In0.6875Al0.3125P/In0.375Al0.625As on AlSb(001) | ML-HSE06 + SOC (remark: this method failed a lab check) | conduction band offset of In0.375Al0.625As with respect to In0.6875Al0.3125P 0.0 eV
AlGaAs (31.25% Al)/InGaP (50% In), (110) orientation, at the in-plane lattice constant of InP | ML-HSE06 + SOC (remark: this method failed a lab check) | conduction band offset of In0.5Ga0.5P with respect to Al0.3125Ga0.6875As 0.0 eV
In0.3125Ga0.6875P/Si0.71875Ge0.28125 on Ge(001) | ML-HSE06 + SOC (remark: this method failed a lab check) | conduction band offset of Si0.71875Ge0.28125 with respect to In0.3125Ga0.6875P -0.7 eV
AlSb/In0.1875Al0.8125As0.3125Sb0.6875, (001) orientation, at the in-plane lattice constant of GaSb | ML-HSE06 + SOC (remark: this method failed a lab check) | conduction band offset of In0.1875Al0.8125As0.3125Sb0.6875 with respect to AlSb -0.1 eV
In0.6875Al0.1875Ga0.125P/AlGaAs (75% Al), (110) orientation, at the in-plane lattice constant of GaAs0.25P0.75 | ML-HSE06 + SOC (remark: this method failed a lab check) | conduction band offset of Al0.75Ga0.25As with respect to In0.6875Al0.1875Ga0.125P 0.0 eV
GaAsSb (75% Sb)/InAlAs (43.75% In), (001) orientation, at the in-plane lattice constant of InP | ML-HSE06 + SOC (remark: this method failed a lab check) | conduction band offset of In0.4375Al0.5625As with respect to GaAs0.25Sb0.75 -0.1 eV
AlGaAs (43.75% Al)/In0.5Al0.1875Ga0.3125P, (001) orientation, at the in-plane lattice constant of InP | ML-HSE06 + SOC (remark: this method failed a lab check) | conduction band offset of In0.5Al0.1875Ga0.3125P with respect to Al0.4375Ga0.5625As 0.0 eV
In0.8125Ga0.1875As0.1875P0.8125/MgSe, (001) orientation, at the in-plane lattice constant of InP | ML-HSE06 + SOC (remark: this method failed a lab check) | conduction band offset of MgSe with respect to In0.8125Ga0.1875As0.1875P0.8125 0.8 eV
GaAsP (25% P)/InAlAs (75% In), (001) orientation, at the in-plane lattice constant of In0.125Al0.875Sb | ML-HSE06 + SOC (remark: this method failed a lab check) | conduction band offset of In0.75Al0.25As with respect to GaAs0.75P0.25 0.1 eV
In0.5Al0.375Ga0.125As/InGaAs (43.75% In), (001) orientation, at the in-plane lattice constant of InP | ML-HSE06 + SOC (remark: this method failed a lab check) | conduction band offset of In0.4375Ga0.5625As with respect to In0.5Al0.375Ga0.125As -0.3 eV
AlGaAs (12.5% Al)/GaAsP (18.75% P), (110) orientation, at the in-plane lattice constant of Ge | ML-HSE06 + SOC (remark: this method failed a lab check) | conduction band offset of GaAs0.8125P0.1875 with respect to Al0.125Ga0.875As 0.0 eV
InP/AlAs, (001) orientation, at the in-plane lattice constant of InP | ML-HSE06 + SOC (remark: this method failed a lab check) | conduction band offset of AlAs with respect to InP 0.3 eV
Zn0.9375Mg0.0625Se/GaAs0.8125Sb0.1875 on GaAs(001) | ML-HSE06 + SOC (remark: this method failed a lab check) | conduction band offset of GaAs0.8125Sb0.1875 with respect to Zn0.9375Mg0.0625Se -0.1 eV
Al0.0625Ga0.9375As0.3125P0.6875/Al0.25Ga0.75As0.0625P0.9375, (001) orientation, at the in-plane lattice constant of Si0.5Ge0.5 | ML-HSE06 + SOC (remark: this method failed a lab check) | conduction band offset of Al0.25Ga0.75As0.0625P0.9375 with respect to Al0.0625Ga0.9375As0.3125P0.6875 -0.2 eV
In0.1875Ga0.8125As0.5625P0.4375/GaAsP (68.75% P), (001) orientation, at the in-plane lattice constant of Al0.5625Ga0.4375As | ML-HSE06 + SOC (remark: this method failed a lab check) | conduction band offset of GaAs0.3125P0.6875 with respect to In0.1875Ga0.8125As0.5625P0.4375 0.1 eV
InGaP (43.75% In)/In0.375Al0.125Ga0.5As, (001) orientation, at the in-plane lattice constant of Al0.1875Ga0.8125As | ML-HSE06 + SOC (remark: this method failed a lab check) | conduction band offset of In0.375Al0.125Ga0.5As with respect to In0.4375Ga0.5625P -0.4 eV